Read every value below as a machine-learned estimate of what the stated method would give, not as a calculation or measurement. Some random noise has been added.

For a complex of a substitutional calcium atom and a substitutional cadmium atom in α-Ge, the binding energy (positive if they attract) (between neutral defects) at the ML-HSE06 level of theory is 1.5 eV.
For the dopant-decorated vacancy Ga3V in α-Ge (remark: all defects neutral), the overall binding energy expected from ML-HSE06 is 1.5 eV.
The ML-HSE06 functional places the association energy (positive = bound) for neutral pair from neutral constituents for the $\mathrm{Hf_{Si}}$-$\mathrm{Cl_{Si}}$ complex in Si at 2.24 eV.
For the Br-S pair (Br_{Ge}–S_{i}) in zinc-blende SiGe (modeled as an ordered alloy), the binding energy (neutral pair from neutral constituents, positive means attraction) at the ML-HSE06 level of theory is about 2.5 eV.
For the binding energy (positive means attraction) for neutral defects of Cd on Ge's site next to Ru on Si's site in zinc-blende SiGe (F-43m, an ordered alloy), ML-HSE06 yields about 0.4 eV.
The entry for substitutional Nb adjacent to substitutional Se (NbGe–SeGe) in germanium (Ge) records the ML-HSE06 pairing energy (neutral pair from neutral constituents, energy released on pairing) as 1.5 eV.
Here the total complex binding energy (summed formation energies of the neutral constituents minus that of the neutral cluster) for the vacancy-dopant cluster Te3InV in α-germanium is given by ML-HSE06 as about 7.22 eV.
For Re on Si's site next to interstitial C in zinc-blende SiGe (F-43m, an ordered alloy), the binding energy (positive means attraction) for neutral pair from neutral constituents at the ML-HSE06 level of theory is 1.90 eV.
Here the trapping energy (energy released when the neutral cluster binds one more neutral interstitial) for the O_i defect added to a single Be3V defect in silicon is given by ML-HSE06 as 3.0 eV.
For the vacancy-dopant cluster NV in diamond cubic Si (Fd-3m) with a single Hf interstitial attached, we find the ML-HSE06 neutral-interstitial binding energy to be 4.4 eV.
ML-HSE06 puts the complex binding energy (neutral defects, isolated defects minus complex) for the Mn–Ru complex (Mn_Si–Ru_Si) in diamond cubic Si at 1.33 eV.
Applied to a pair made of a silver substitutional and a platinum interstitial defect in diamond-cubic germanium (Fd-3m), ML-HSE06 gives the binding energy (positive if they attract) (between neutral defects) as about 1.2 eV.
